Within ML-r2SCAN, from the Fermi surface, Pd3Be3Al (space group P-3m1) is found to have a ⟨ω_p⟩ of 6.65 eV.